# Neural-network predictions for materials that may not exist

Compound  Space group  System  Theory  Remark  Result
cubic Sr3SnO  Pm-3m  -  ML-r2SCAN+rVV10  -  ωp 0.4 eV
BSeF  R3m  -  ML-r2SCAN and r2SCAN+rVV10  -  clamped-ion dielectric permittivity ε(∞) 4.4
cubic C2Ir  Fd-3m  -  ML-r²SCAN  -  ωp 6.3 eV
RuP2(101) [Pnnm]/CaTe(100) [Fm-3m]  -  -  ML-r2SCAN+rVV10  this method failed a lab check  W_sep 1.0 J/m^2
Te2O5(001) [P2_1]/CdP2(100) [Pna2_1] interface  -  -  ML-r2SCAN+rVV10 with HSE06 band edges  -  valence band offset of Te2O5 with respect to CdP2 -2.4 eV
trigonal CuBi2  P31m  -  ML-r2SCAN+rVV10  -  estimated Eg 0.0 eV
tetragonal LaMgIn6  P4/mmm  -  ML-r²SCAN  -  ΔEf -0.3 eV per atom
tetragonal Hf2N2F(110) surface  I4/mmm  -  ML-r²SCAN  -  work function φ 2.4 eV
rhombohedral GaSn2Se  R3m  -  ML-r2SCAN+rVV10  -  ωp 4.9 eV
triclinic BaGe7P10  P1  -  ML-r²SCAN  without LO-TO splitting  highest-frequency Γ mode without LO–TO splitting 431 cm^-1
amorphous Hf0.7Al0.3O1.35N0.34 on GaN  -  -  ML-r2SCAN with hybrid band edges  a learned potential made the glass; this method failed a lab check  conduction band offset (Hf0.7Al0.3O1.35N0.34 relative to GaN) 1.5 eV
monoclinic K3Al2As3  P2_1/m  C dopant on an As site (CAs)  ML-HSE  further charges may be stable  acceptor ionization energy (1-/0) 0.5 eV
La3Ga5SnO14  P321  interstitial H  an ML model of the study of a defect (r2SCAN, against HSE06's band edges)  further charges may be stable  mid-gap defect formation energy in the most favourable chemical-potential limit 0.3 eV
β-Al0.75In0.25GaO3/β-(Al0.75In0.25)2O3 interface, strained to β-Al0.5Ga1.5O3 (001)  -  -  an ML model of a dielectric-dependent hybrid with spin–orbit coupling  this method failed a lab check  conduction band offset of β-Al1.5In0.5O3 with respect to β-Al0.75In0.25GaO3 0.3 eV
Sr3Y2Ge3O12  Ia-3d  interstitial Sr  ML-HSE  further charges may be stable  (0/1+) level relative to the valence band maximum 4.6 eV
cubic LaErO3  Pm-3m  O vacancy migration, ion charge: -2, path: the easiest  ML-r2SCAN on a learned potential's paths  -  migration energy barrier 0.4 eV